ML estimates for real and hypothetical materials (not first-principles results).

an ML model of a dielectric-dependent hybrid with spin–orbit coupling run on β-Al0.75In0.25GaO3/β-Al0.75In0.5Ga0.75O3 on a (−201) β-Al0.75Ga1.25O3 substrate (remark: this method failed a lab check) finished: conduction band offset of β-Al0.75In0.5Ga0.75O3 with respect to β-Al0.75In0.25GaO3 = -0.36 eV
an ML model of a dielectric-dependent hybrid with spin–orbit coupling run on K0.5Ag0.5Nb0.75Sb0.25O3/KNbO3 on KTaO3(001) (remark: this method failed a lab check) finished: conduction band offset of KNbO3 with respect to K0.5Ag0.5Nb0.75Sb0.25O3 = -0.11 eV
an ML model of a dielectric-dependent hybrid with spin–orbit coupling run on La0.5Bi0.5Al0.25Sc0.75O3/sodium niobate on a (001) LSAT substrate (remark: this method failed a lab check) finished: conduction band offset of NaNbO3 with respect to La0.5Bi0.5Al0.25Sc0.75O3 = -1.12 eV
an ML model of a dielectric-dependent hybrid with spin–orbit coupling run on lanthanum gallate/SrSn0.75Ti0.25O3 on a (001) SrTiO3 substrate (remark: this method failed a lab check) finished: conduction band offset of SrSn0.75Ti0.25O3 with respect to LaGaO3 = -0.64 eV
an ML model of a dielectric-dependent hybrid with spin–orbit coupling run on lead titanate/silver niobate on a (001) LaScO3 substrate (remark: this method failed a lab check) finished: conduction band offset of AgNbO3 with respect to PbTiO3 = -0.37 eV
an ML model of a dielectric-dependent hybrid with spin–orbit coupling run on Ba0.5Ca0.5Hf0.25Ti0.75O3/strontium zirconate on a (001) SrTiO3 substrate (remark: this method failed a lab check) finished: conduction band offset of SrZrO3 with respect to Ba0.5Ca0.5Hf0.25Ti0.75O3 = 1.79 eV
an ML model of a dielectric-dependent hybrid with spin–orbit coupling run on barium zirconate/sodium niobate on a (001) NdGaO3 substrate (remark: this method failed a lab check) finished: conduction band offset of NaNbO3 with respect to BaZrO3 = -1.62 eV
an ML model of a dielectric-dependent hybrid with spin–orbit coupling run on β-ScYSe3/β-Ga2O3 on a (−201) β-Ga2O3 substrate (remark: this method failed a lab check) finished: conduction band offset of β-Ga2O3 with respect to β-ScYSe3 = -0.40 eV
an ML model of a dielectric-dependent hybrid with spin–orbit coupling run on lead metagermanate/lanthanum scandate on a (001) Ba0.5Pb0.5Ti0.25Ge0.75O3 substrate (remark: this method failed a lab check) finished: conduction band offset of LaScO3 with respect to PbGeO3 = 3.95 eV
an ML model of a dielectric-dependent hybrid with spin–orbit coupling run on La0.5Y0.5LuO3/La0.5Bi0.5In0.5Lu0.5O3 on a (001) KTaO3 substrate (remark: this method failed a lab check) finished: conduction band offset of La0.5Bi0.5In0.5Lu0.5O3 with respect to La0.5Y0.5LuO3 = -1.97 eV
an ML model of a dielectric-dependent hybrid with spin–orbit coupling run on β-Al1.25In0.5Ga0.25O3/β-Ga2O3 on a (−201) β-Al1.25Ga0.75O3 substrate (remark: this method failed a lab check) finished: conduction band offset of β-Ga2O3 with respect to β-Al1.25In0.5Ga0.25O3 = -0.52 eV
an ML model of a dielectric-dependent hybrid with spin–orbit coupling run on NaSbO3/LaAlO3 on LaAlO3(001) (remark: this method failed a lab check) finished: conduction band offset of LaAlO3 with respect to NaSbO3 = 2.52 eV
an ML model of a dielectric-dependent hybrid with spin–orbit coupling run on β-Al1.5In0.5O3/β-Al1.25In0.5Ga0.25O3 on β-Al1.25Ga0.75O3(010) (remark: this method failed a lab check) finished: conduction band offset of β-Al1.25In0.5Ga0.25O3 with respect to β-Al1.5In0.5O3 = -0.46 eV
an ML model of a dielectric-dependent hybrid with spin–orbit coupling run on β-Al0.75Ga1.25O3/β-AlGaO3 on a (001) β-Al0.75In0.5Ga0.75O3 substrate (remark: this method failed a lab check) finished: conduction band offset of β-AlGaO3 with respect to β-Al0.75Ga1.25O3 = 0.26 eV
an ML model of a dielectric-dependent hybrid with spin–orbit coupling run on β-Al0.5In0.5GaO3/β-Al0.5Ga1.5O3 on β-Al0.5In0.25Ga1.25O3(001) (remark: this method failed a lab check) finished: conduction band offset of β-Al0.5Ga1.5O3 with respect to β-Al0.5In0.5GaO3 = 0.36 eV
an ML model of a dielectric-dependent hybrid with spin–orbit coupling run on β-Al0.25In0.5Ga1.25O3/β-Al1.5In0.25Ga0.25O3 on a (−201) β-Al1.5Ga0.5O3 substrate (remark: this method failed a lab check) finished: conduction band offset of β-Al1.5In0.25Ga0.25O3 with respect to β-Al0.25In0.5Ga1.25O3 = 1.16 eV
an ML model of a dielectric-dependent hybrid with spin–orbit coupling run on CaSnO3/Sr0.5Pb0.5SnO3 on SrTiO3(001) (remark: this method failed a lab check) finished: conduction band offset of Sr0.5Pb0.5SnO3 with respect to CaSnO3 = -0.38 eV
an ML model of a dielectric-dependent hybrid with spin–orbit coupling run on LaGa0.75Lu0.25O3/lanthanum yttrium oxide on a (001) SrTiO3 substrate (remark: this method failed a lab check) finished: conduction band offset of LaYO3 with respect to LaGa0.75Lu0.25O3 = 0.66 eV
an ML model of a dielectric-dependent hybrid with spin–orbit coupling run on K0.5Ag0.5TaO3/PbZr0.75Hf0.25O3 on SrZrO3(001) (remark: this method failed a lab check) finished: conduction band offset of PbZr0.75Hf0.25O3 with respect to K0.5Ag0.5TaO3 = 0.45 eV
an ML model of a dielectric-dependent hybrid with spin–orbit coupling run on β-Al1.5Ga0.5O3/β-Al0.75Ga1.25O3 on a (001) β-Al1.5In0.25Ga0.25O3 substrate (remark: this method failed a lab check) finished: conduction band offset of β-Al0.75Ga1.25O3 with respect to β-Al1.5Ga0.5O3 = -0.68 eV
an ML model of a dielectric-dependent hybrid with spin–orbit coupling run on lead titanate/Y0.5Bi0.5ScO3 on a (001) AgNbO3 substrate (remark: this method failed a lab check) finished: conduction band offset of Y0.5Bi0.5ScO3 with respect to PbTiO3 = 1.72 eV
an ML model of a dielectric-dependent hybrid with spin–orbit coupling run on lanthanum scandate/YLuO3 on a (001) Ba0.5Sr0.5HfO3 substrate (remark: this method failed a lab check) finished: conduction band offset of YLuO3 with respect to LaScO3 = 0.45 eV
an ML model of a dielectric-dependent hybrid with spin–orbit coupling run on NaTa0.75Sb0.25O3/K0.5Ag0.5TaO3 on a (001) GdScO3 substrate (remark: this method failed a lab check) finished: conduction band offset of K0.5Ag0.5TaO3 with respect to NaTa0.75Sb0.25O3 = -0.36 eV
an ML model of a dielectric-dependent hybrid with spin–orbit coupling run on SrZr0.25Hf0.75O3/lead zirconate on a (001) BaZr0.25Ge0.75O3 substrate (remark: this method failed a lab check) finished: conduction band offset of PbZrO3 with respect to SrZr0.25Hf0.75O3 = -1.54 eV